Task: estimate the ML-r²SCAN+D3 result for Ge₀.₁₉Si₀.₁₂Te₀.₆₉ glass (remark: a learned potential made the glass).
Answer: formation energy 0.05 eV/atom

Q: What does ML-r2SCAN meta-GGA give for AlScSrOxNy glass (Al:Sc:Sr = 62:28:10, O:N = 94:6) (remark: a learned potential made the glass)?
A: The formation energy is -3.16 eV/atom.

Q: What does ML-r2SCAN meta-GGA give for Ti₀.₄₃Si₀.₃₂Sc₀.₂₅O₁.₈₇₅ glass (remark: a learned potential made the glass)?
A: The formation energy is -3.10 eV/atom.

Task: estimate the ML-r2SCAN meta-GGA result for SiAlOxNy glass (Si:Al = 64:36, O:N = 92:8) (remark: a learned potential made the glass).
Answer: formation energy -2.79 eV/atom

Task: estimate the ML-r²SCAN+D3 result for amorphous As41Si13Se46 (remark: a learned potential made the glass).
Answer: formation energy -0.11 eV/atom

Task: estimate the ML-r²SCAN+D3 result for Ga₀.₀₉Ge₀.₅Si₀.₀₄S₀.₃₇ glass (remark: a learned potential made the glass).
Answer: formation energy -0.19 eV/atom

Q: What does ML-r²SCAN+D3 give for Ge₀.₁₆As₀.₀₇Sb₀.₁₂Te₀.₆₅ glass (remark: a learned potential made the glass)?
A: The formation energy is 0.05 eV/atom.

Q: What does ML-r2SCAN meta-GGA give for amorphous Si92Mo8 oxynitride with 21% N (remark: a learned potential made the glass)?
A: The formation energy is -2.41 eV/atom.

Q: What does ML-r²SCAN+D3 give for Ga₀.₁₂Sb₀.₁Te₀.₂₅Se₀.₅₃ glass (remark: a learned potential made the glass)?
A: The formation energy is -0.16 eV/atom.

Q: What does ML-r2SCAN meta-GGA give for MgSiTaOxNy glass (Mg:Si:Ta = 48:46:6, O:N = 75:25) (remark: a learned potential made the glass)?
A: The formation energy is -2.42 eV/atom.

Task: estimate the ML-r2SCAN meta-GGA result for amorphous S68Sc32 oxide (remark: a learned potential made the glass).
Answer: formation energy -2.59 eV/atom

Q: What does ML-r²SCAN+D3 give for amorphous Ge6Ga4Se90 (remark: a learned potential made the glass)?
A: The formation energy is -0.02 eV/atom.

Q: What does ML-r2SCAN meta-GGA give for amorphous Sb91Sc9 oxynitride with 5% N (remark: a learned potential made the glass)?
A: The formation energy is -1.75 eV/atom.

Q: What does ML-r2SCAN meta-GGA give for Ta₀.₅₇Sc₀.₃₁Si₀.₁₂O₂.₁₃ glass (remark: a learned potential made the glass)?
A: The formation energy is -3.10 eV/atom.

Task: estimate the ML-r²SCAN+D3 result for Ge₀.₅As₀.₂₂Se₀.₂₈ glass (remark: a learned potential made the glass).
Answer: formation energy -0.02 eV/atom

Task: estimate the ML-r2SCAN meta-GGA result for SiScYOxNy glass (Si:Sc:Y = 65:20:15, O:N = 71:29) (remark: a learned potential made the glass).
Answer: formation energy -2.60 eV/atom

Task: estimate the ML-r2SCAN meta-GGA result for AlTaOxNy glass (Al:Ta = 64:36, O:N = 64:36) (remark: a learned potential made the glass).
Answer: formation energy -2.29 eV/atom

Task: estimate the ML-r²SCAN+D3 result for amorphous As34Ge18Ga14S19Se15 (remark: a learned potential made the glass).
Answer: formation energy -0.19 eV/atom

Task: estimate the ML-r2SCAN meta-GGA result for AlGaOxNy glass (Al:Ga = 70:30, O:N = 80:20) (remark: a learned potential made the glass).
Answer: formation energy -2.46 eV/atom

Task: estimate the ML-r2SCAN meta-GGA result for SiLaAlTaOxNy glass (Si:La:Al:Ta = 49:37:12:2, O:N = 70:30) (remark: a learned potential made the glass).
Answer: formation energy -2.68 eV/atom

Task: estimate the ML-r²SCAN+D3 result for Ga₀.₃Ge₀.₂₅Sb₀.₁₂Te₀.₃₃ glass (remark: a learned potential made the glass).
Answer: formation energy -0.13 eV/atom

Task: estimate the ML-r²SCAN+D3 result for Sb₀.₃₈Te₀.₆₂ glass (remark: a learned potential made the glass).
Answer: formation energy 0.00 eV/atom

Q: What does ML-r2SCAN meta-GGA give for amorphous S51Mg25Ti24 oxynitride with 20% N (remark: a learned potential made the glass)?
A: The formation energy is -2.22 eV/atom.

Task: estimate the ML-r²SCAN+D3 result for Ge₀.₁₉Si₀.₁₂Sb₀.₃₆Te₀.₃₃ glass (remark: a learned potential made the glass).
Answer: formation energy 0.06 eV/atom